Estimates, from a fitted model

For each compound: ML-estimated θ_D [kelvins]; ML-estimated thermal conductivity [W/(m K)]
NaAl0.99Zn0.01Ge is 279 3.18
NbAl4Er is 471 27.0
tetragonal SnEu [No. 142] is 194 5.4
MgMn2As2 is 300 4.48
Zr3Sb is 213 7.3
RuNd3B7 is 513 7.6
orthorhombic ScDyTeO6 [No. 33] is 473 3.79
TaCu2 [P63/mmc] is 336 42.8
Fe2MnSi0.61Al0.39 is 542 11.3
Ni3La2B6 is 512 20.5
Sr0.3Al0.7Ni2P2 is 445 28.4
PRuRh is 348 8.4
Ho4Si2Se3O7 is 354 2.44
Ta0.3Mo0.7B2 is 681 46.8
Mo4N20As is 291 5.4
Ba2CuSeO6 is 318 1.93
C2SiZr3 [P63/mmc] is 595 28.0
Co2GeS4 is 366 2.74
Fe3GeC2 is 504 9.2
NiYb2CuO5 is 364 3.97
cubic LuPt0.03Pd1.97Sn [No. 225] is 240 12.4
PtIn8Gd2 is 199 29.0
ZnIrHf is 258 12.4
Ni9SrAs5 is 330 8.8
hexagonal Li0.88Nb3N2.74O1.26 [No. 193] is 465 14.6
TaSe1.8Te0.2 is 190 3.38
PtBiFe3Ho is 233 6.0
CuIr2Te3.71S0.29 is 161 2.89
CoNb is 382 15.8
MoZnP2 is 427 10.5
Yb3Si2Pt6 is 221 11.3
Sc0.46Ti0.54Al3 is 624 51